# Surrogate-model predictions for materials that may not exist

ML-r2SCAN meta-GGA run on Sr8Ga6AgGe3Pt2Au4 in P3m1 finished: ρ0λ along the best axis = 21.2 ×10⁻¹⁶ Ω m²